Machine-learning estimates, not calculations

{"compound": "Th (111) covered by LaMg₂ (110)", "method": "ML-predicted r2SCAN+rVV10", "work per unit area to separate the interface into two free surfaces [J/m^2]": 1.78}